C$_{16}$H$_{16}$N$_2$OS in P$\bar{1}$, #2 was studied in ML-r2SCAN with spin–orbit coupling, where its k-linear spin-splitting coefficient of the valence band equals 0.0000 eV Å.
Within ML-r2SCAN with spin–orbit coupling, KMoF$_5$ in C2/c, #15 is found to have a k-linear spin-splitting coefficient of the valence band of 0.0000 eV Å.
Within ML-r2SCAN with spin–orbit coupling, C$_{16}$H$_{12}$BrAsO$_2$ in P$\bar{1}$, #2 is found to have a k-linear spin-splitting coefficient of the valence band of 0.0000 eV Å.
Within ML-r2SCAN with spin–orbit coupling, AcCdAsSe in C2, #5 is found to have a k-linear spin-splitting coefficient of the valence band of 0.2042 eV Å.
RbTi2(PO4)3 in R-3c was studied in ML-r2SCAN with spin–orbit coupling, where its k-linear spin-splitting coefficient of the valence band equals 0.0000 eV Å.
GdIO5 in C2/c was studied in ML-r2SCAN with spin–orbit coupling, where its k-linear spin-splitting coefficient of the valence band equals 0.0000 eV Å.
Be$_2$AlPN$_4$ in Pc, #7 was studied in ML-r2SCAN with spin–orbit coupling, where its k-linear spin-splitting coefficient of the valence band equals 0.0547 eV Å.
Within ML-r2SCAN with spin–orbit coupling, Ca$_2$Pb(OH)$_6$ in R$\bar{3}$, #148 is found to have a k-linear spin-splitting coefficient of the valence band of 0.0000 eV Å.
Within ML-r2SCAN with spin–orbit coupling, HgBe3O4 in Pmn21 is found to have a k-linear spin-splitting coefficient of the valence band of 0.1119 eV Å.
AgAsBr$_4$ in C2/c, #15 was studied in ML-r2SCAN with spin–orbit coupling, where its k-linear spin-splitting coefficient of the valence band equals 0.0000 eV Å.
Ba(NH$_2$)$_2$ in I4$_1$/amd, #141 was studied in ML-r2SCAN with spin–orbit coupling, where its k-linear spin-splitting coefficient of the valence band equals 0.0000 eV Å.
Within ML-r2SCAN with spin–orbit coupling, K$_3$Ga$_2$As$_3$ in P2$_1$/m, #11 is found to have a k-linear spin-splitting coefficient of the valence band of 0.0000 eV Å.
Within ML-r2SCAN with spin–orbit coupling, AuAgZrTe$_3$ in P2$_1$/m, #11 is found to have a k-linear spin-splitting coefficient of the valence band of 0.0000 eV Å.
Within ML-r2SCAN with spin–orbit coupling, Tl3NdY2Te6 in C2/m is found to have a k-linear spin-splitting coefficient of the valence band of 0.0000 eV Å.
Y2TaSn2C3N9 in C2/c was studied in ML-r2SCAN with spin–orbit coupling, where its k-linear spin-splitting coefficient of the valence band equals 0.0000 eV Å.
Within ML-r2SCAN with spin–orbit coupling, Na2MgZnSb2 in Ibam is found to have a k-linear spin-splitting coefficient of the valence band of 0.0000 eV Å.
Within ML-r2SCAN with spin–orbit coupling, KAg$_2$SbS$_4$ in I$\bar{4}$2m, #121 is found to have a k-linear spin-splitting coefficient of the valence band of 0.0664 eV Å.
Within ML-r2SCAN with spin–orbit coupling, UAg2Ca2Se6 in C2/m, monoclinic is found to have a k-linear spin-splitting coefficient of the valence band of 0.0000 eV Å.
Within ML-r2SCAN with spin–orbit coupling, RbKMgH$_4$ in Cmcm, #63 is found to have a k-linear spin-splitting coefficient of the valence band of 0.0000 eV Å.
Te10H10Se2O3 in P-1 was studied in ML-r2SCAN with spin–orbit coupling, where its k-linear spin-splitting coefficient of the valence band equals 0.0000 eV Å.
Within ML-r2SCAN with spin–orbit coupling, C$_{12}$H$_6$CdF$_2$Br$_2$O$_4$ in C2/c, #15 is found to have a k-linear spin-splitting coefficient of the valence band of 0.0000 eV Å.
Within ML-r2SCAN with spin–orbit coupling, BaSrTaN$_3$ in C2/c, #15 is found to have a k-linear spin-splitting coefficient of the valence band of 0.0000 eV Å.
TiSnO$_3$ in R$\bar{3}$, #148 was studied in ML-r2SCAN with spin–orbit coupling, where its k-linear spin-splitting coefficient of the valence band equals 0.0000 eV Å.
KNaCdO$_2$ in C2/m, #12 was studied in ML-r2SCAN with spin–orbit coupling, where its k-linear spin-splitting coefficient of the valence band equals 0.0000 eV Å.